crystal	space group	case	method	remark	result
Sc(ClO3)3	R-3	-	ML-r2SCAN+rVV10	-	density 2.7 g/cm³
Zn0.5Cd0.5S/MgS0.5Se0.5 on GaP(001)	-	-	ML-HSE06+SOC	-	estimated first layer's gap 2.5 eV
La4Ga4Fe2Si4Ni3Rh3	P-1	-	ML-r2SCAN	-	permittivity at 633 nm (ε1) 1
In2Ir4Ge3Cu	No. 115	-	ML-r2SCAN	-	reflectance (dip in reflectance) 47 %
C12H14Cl2N2	P21/c	-	ML-r2SCAN+rVV10	-	distance to the next conduction band 0.0 eV
amorphous Sr46Cr28La26 oxide	-	-	ML-r2SCAN+rVV10	a learned potential made the glass	mean coordination of the cations 5.9
WAcN3	No. 160	-	ML-optB86b-vdW	-	magnetic moment 0.00 μB/atom
Rh3Ir8Fe3Cr3	No. 47	-	ML-r2SCAN	-	spin polarisation of current 0 %
Mg3AuPdIrZr3	No. 174	-	ML-r2SCAN	-	interband ε2 (2 eV) 23
Zn6TiSr2	No. 164	-	ML-r2SCAN	-	least unscreened plasma energy over polarisations 2.7 eV
Au2CsICl2	No. 11	-	ML-r2SCAN+rVV10 shifted to the HSE06 gap	-	Abbe number 16
Cr2PdIr	R-3m	-	ML-r2SCAN	-	wavelength (dip in reflectance) 520 nm
amorphous Si64Fe36 oxide	-	-	ML-r2SCAN with HSE06's shift	a learned potential made the glass; this method failed a lab check	refractive index at 633 nm 1.64
Cs10Na9Gd3As4Br22	R-3c	-	ML-r2SCAN+rVV10	-	volume 34 Å³/atom
caesium arsenate	No. 173	-	ML-r2SCAN	-	largest longitudinal g 91 mV m/N
BiAgTlF6	No. 65	-	ML-r2SCAN shifted to the HSE06 gap	-	birefringence at long wavelengths 0.14
Hf2Rb2Se5	No. 15	-	ML-r2SCANh	-	density 5.5 g/cm³
LiHg3Cu4Al8N16	I-4	-	ML-HSEsol	-	volume 11 Å³/atom
Cu6La3P5	No. 71	-	ML-r2SCAN	-	colour CIELAB (L*) 74
Sb2OCl8	No. 12	-	ML-r2SCAN+U+rVV10 shifted to the HSE06 gap	-	refractive index at long wavelengths 1.9
HgAg2GeTeS3	No. 8	neutral Ag-site vacancy	ML-r2SCAN	-	change of the net moment by a vacancy 0.00 μB
Cd2HgS3	No. 44	antisite Cd on the Hg sublattice, in the growth environment that most promotes this defect	ML-r2SCAN with HSE06 band edges	further charges may be stable	formation energy with Fermi level at valence band top (charge 0) -0.1 eV
GaZnAl2	R-3m	-	ML-r2SCAN	-	Poisson ratio 0.34
NbTeCl	No. 160	-	ML-r2SCAN+rVV10 and HSE06	-	largest thickness coupling k2 1.4 %